Calculated results with some random noise added

With approximate HSE06, we obtain for the O monovacancy directly beside the O monovacancy in cubic Y2O3 (Ia-3) a location of ε(+2/+1) above the valence band edge of 3.6 eV.
With approximate HSE06, we obtain for the O interstitial paired with C occupying one N site at nearest-neighbour distance in β-Si3N4 (remark: the host may rearrange around C_N–O_i(-3)) a position of the -1/-3 level above the VBM of 4.18 eV.
Calculations on Nb on the Zr sublattice immediately neighbouring the Y_Zr substitutional defect in monoclinic ZrO2 with approximate HSE06 yield a transition level for 0/-1 relative to the VBM of 4.15 eV.
Calculations on a nearest-neighbor pair of a Ni interstitial and a S atom occupying a Si site in silicon with approximate HSE06 yield a thermodynamic +1/0 level above the valence band of 0.7 eV.